Rough figures, taken from calculations and perturbed at random

## alpha-Al2O3 in R-3c, vacancy of O next to a vacancy of O
approximate HSE06 results
remark: v_O–v_O(-4) may not be converged; the host may rearrange around v_O–v_O(-4)
binding energy associated with v_O(-2) + v_O(-2) → v_O–v_O(-4): 1.26 eV

## polar orthorhombic HfO2, Al_Hf substitutional defect directly beside Mg on the Hf sublattice
approximate HSE06 results
remark: the host may rearrange around Al_Hf–Mg_Hf(0); the host may rearrange around Mg_Hf(0)
binding energy with pair and constituents neutral: 1.2 eV